{"formula": "monoclinic Fr₃GaCr₂S₆", "sg": "C2/m", "xc": "ML-DFT-r2SCAN", "net magnetization [μB/atom]": 0.00}
{"formula": "monoclinic Si₂Ge₂As₂PdPt", "sg": "Cm", "xc": "ML-r²SCAN+rVV10", "net magnetization [μB/atom]": 0.00}
{"formula": "orthorhombic ErNi₂BiSe₈", "sg": "Fddd", "xc": "ML-DFT-r2SCAN", "remark": "4f moments left out", "net magnetization [μB/atom]": 0.00}
{"formula": "V2Ni8Pt", "sg": "C2/m", "xc": "ML-DFT-r2SCAN", "net magnetization [μB/atom]": 0.01}
{"formula": "rhombohedral Sc₂AsO", "sg": "R-3m", "xc": "ML-r²SCAN+rVV10", "net magnetization [μB/atom]": 0.00}
{"formula": "monoclinic RbMn₈CdBr₂₀", "sg": "C2/m", "xc": "ML-r²SCAN+U+rVV10", "net magnetization [μB/atom]": 0.86}
{"formula": "ThCrCo7H3", "sg": "P-1", "xc": "ML-DFT-r2SCAN", "net magnetization [μB/atom]": 0.67}
{"formula": "orthorhombic TmPdAu", "sg": "Pnma", "xc": "ML-DFT-r2SCAN", "remark": "4f moments left out", "net magnetization [μB/atom]": 0.00}
{"formula": "trigonal LaW₈Se₇S₈", "sg": "P-3m1", "xc": "ML-r²SCAN+D4", "net magnetization [μB/atom]": 0.00}
{"formula": "cubic Mo₄CBr₃O₁₀F₄", "sg": "P2₁3", "xc": "ML-HSE06+D3", "net magnetization [μB/atom]": 0.00}
{"formula": "hexagonal TiVB₄", "sg": "P6/mmm", "xc": "ML-DFT-r2SCAN", "net magnetization [μB/atom]": 0.00}
{"formula": "cubic chromium(VI) oxide (CrO₃)", "sg": "I-43m", "xc": "ML-r²SCAN+U", "net magnetization [μB/atom]": 0.00}
{"formula": "tetragonal Fr₄KBr₅", "sg": "I4/m", "xc": "ML-r²SCAN+rVV10", "net magnetization [μB/atom]": 0.00}
{"formula": "rhombohedral Rb₂Rh₅O₁₀", "sg": "R-3m", "xc": "ML-r²SCAN+U", "net magnetization [μB/atom]": 0.02}
{"formula": "orthorhombic NaSm₄Ag₃O₈", "sg": "Fddd", "xc": "ML-DFT-HSE06", "remark": "4f moments left out", "net magnetization [μB/atom]": 0.00}
{"formula": "hexagonal terbium trihydride", "xc": "ML-DFT-r2SCAN", "remark": "4f moments left out", "net magnetization [μB/atom]": 0.00}